ZnH14C16O (space group #223) was studied in ML-HSE06, where its estimated electronic band gap equals 5.05 eV.
Within ML-r²SCAN+rVV10 with HSE06 band edges, the AlInAs2(001) [zincblende (100)]/Li3TaO4(010) interface is found to have a VBO (AlInAs2 − Li3TaO4) of 3.58 eV.
Within ML-HSE06 + spin-orbit coupling, AlAs/In0.125Al0.875As on In0.375Ga0.625As(001) (remark: this method failed a lab check) is found to have a VBO (AlAs − In0.125Al0.875As) of -0.04 eV.
Within ML-HSE06, Si on the N site in Mg2Si5N8 (space group #4) (remark: further charges may be stable) is found to have a donor level (0/1+) above Ev of 2.08 eV.
Within ML-r2SCAN, intermetallic Pd3Ga7 (space group #225) is found to have a shear modulus of 27.0 GPa.
Within ML-r2SCAN, the (11-1) surface of AgAmO2 (space group P21/c) is found to have an ionization potential of 4.07 eV.
A (001) slab of ZnMnGeO4 (space group #18) was studied in ML-r2SCAN, where its surface energy per unit area equals 0.96 J/m2.
Within an ML model of a learned potential, Si0.56Sr0.26Al0.18O1.65 glass is found to have a mass density of 2.98 g cm⁻³.
InxGa1−xAs (x = 0.9375)/Al0.375Ga0.625As0.5625Sb0.4375 (substrate: InP(110)) was studied in ML-HSE06 + spin-orbit coupling (remark: this method failed a lab check), where its VBO (In0.9375Ga0.0625As − Al0.375Ga0.625As0.5625Sb0.4375) equals -0.03 eV.
Within ML-r²SCAN+rVV10, Na2GePH (space group #11) is found to have an estimated electronic band gap of 0.89 eV.
Within ML-r2SCAN, Ni in Ir at 700 K is found to have a Gibbs free energy of grain boundary segregation of -0.22 eV.
the Ni3Sn4(100)/Li2Te(111) interface was studied in ML-r²SCAN+rVV10 with HSE06 band edges (remark: this method failed a lab check), where its ΦBn equals 1.32 eV.
Within ML-r²SCAN with HSE06 band edges, substitutional Li on the Be site in HgBeS2 (mercury beryllium sulfide) (space group #122) (in the growth that favours it most) (remark: further charges may be stable) is found to have a defect formation energy at mid-gap of 0.22 eV.
β-AlxIn1−xGaO3 (x = 0.75)/β-AlGaO3 (substrate: β-Al0.5Ga1.5O3(001)) was studied in an ML model of a dielectric-dependent hybrid + spin-orbit coupling (remark: this method failed a lab check), where its CBO (β-AlGaO3 − β-Al0.75In0.25GaO3) equals 0.51 eV.
Within ML-vdW-DF-cx, Zn6NiSb (space group P4/nmm) is found to have an estimated electronic band gap of 0.00 eV.
Within ML-r2SCAN, Ba2AcTaO6 (space group Fm-3m) is found to have a shear modulus of 48.9 GPa.
Within ML-r2SCAN, V4Bi3S (vanadium bismuth sulfide) (space group #194) is found to have an unscreened plasma frequency of 2.06 eV.
Within ML-r2SCAN, intermetallic YTa4In (space group #65) is found to have an unscreened plasma frequency of 3.64 eV.
Within ML-r2SCAN, TiRe4Se3 (titanium rhenium selenide) (space group #194) is found to have a bulk modulus K of 84 GPa.
Hf2Si (hafnium silicide) (space group #62) was studied in ML-r²SCAN+rVV10, where its formation energy equals -0.65 eV atom⁻¹.
V2AlC/Si(001), with Cl segregation was studied in ML-r2SCAN, where its interface energy per unit area equals 0.68 J/m2.
Within ML-r2SCAN, intermetallic Mg3Rh2Al (space group #227) is found to have a shear modulus of 52 GPa.
Sm2Fe4Mo6C9 (samarium iron molybdenum carbide) (space group #65) was studied in ML-r2SCAN, where its shear modulus equals 117 GPa.
amorphous Si92N4C4 at 2.364 g/cm³ was studied in ML-r²SCAN+rVV10 (remark: a learned potential made the glass), where its modulus of elasticity equals 123 GPa.
A (213) slab of intermetallic HoRh2Sn (space group #139) was studied in ML-r2SCAN, where its WF equals 3.50 eV.
NaBaRhH6 (space group F-43m) was studied in ML-r²SCAN, quasi-harmonic to first order, where its average linear CTE at 300 K (r2SCAN) equals 23.9 ppm/K.
The (001) surface of HfPd4PtPb2 (space group I4/mmm) was studied in ML-r2SCAN, where its surface energy per unit area equals 0.22 J/m2.
Within ML-r²SCAN with HSE06 band edges, substitutional N on the S site in Cu2MgSiSe2S2 (space group #42) (remark: further charges may be stable) is found to have an acceptor level (1-/0) above Ev of 0.60 eV.
Within ML-r²SCAN+rVV10, a (011) slab of Cs2CaCl4 (cesium calcium chloride) (space group #62) is found to have a surface energy per unit area of 0.24 J/m2.
Within ML-r²SCAN+rVV10, a (010) slab of ScAl3N4 (scandium aluminum nitride) (space group #8) is found to have a surface energy per unit area of 2.17 J/m2.
Within ML-r²SCAN+rVV10 with HSE06 band edges, W(110)/ZnGa2O4(001) (spinel structure) is found to have a ΦBn of 0.63 eV.
Within ML-r²SCAN+rVV10 with HSE06 band edges, Pm-3m RuAl(100) on I4/mmm Ca4P2O(001) (remark: this method failed a lab check) is found to have a ΦBn of 0.41 eV.